Estimates, from a fitted model

Table. ML-estimated band gap [electron-volts].
FeYbAgTe3 0.56
SnZr0.26Ti0.74Se3 0.69
copper indium gallium selenide CuIn0.48Ga0.52Se2 1.29
Tl3AsSe4 1.28
NaTiZn0.2Fe0.8O4 2.07
K2PAgSe4 2.16
potassium gadolinium selenide KGdSe2 3.10
CsTeCl5 2.97
CsPS6 2.88
rubidium tantalum zinc selenide RbTaZnSe4 2.16
lithium zinc tin oxide Li2ZnSnO4 4.00
PI2.94Cl0.06 2.54
Ti0.97Nb0.03Se2 [C2/m] 0.07
Ge0.5Si0.5O2 6.80
barium gadolinium silver selenide BaGdAgSe3 [Cmcm, #63] 2.12
Cs2Sr3As4O14 4.70
lithium terbium molybdenum oxide LiTbMo2O8 3.70
copper cadmium iron selenide Cu2CdFeSe4 [Pna21, #33] 0.86
Cu2.09Zn1.06Ge0.855Sn0.095Se4 1.32
CsNb3Se2O12 3.48
Rb2NaSbCl6 [Fm-3m] 3.00
potassium cesium lutetium chloride KCs2LuCl6 7.14
manganese thulium oxide Mn0.94Tm0.06O 3.75
Ce0.9S2Au0.1 1.85
Cs2SeS1.8O1.2 2.48
Ba1.624Sn0.1H2.447Cl 2.84
rubidium neodymium palladium oxide RbNdPdO3 1.62
Nd1.92Gd0.08Ga0.33SbSe5 1.13
thallium sodium bismuth sulfide Tl3.8Na0.2Bi2S5 1.24
silver mercury molybdenum oxide Ag2Hg2MoO6 2.57
cadmium bismuth oxide Cd0.99Bi0.01O 2.47
CdICl 4.20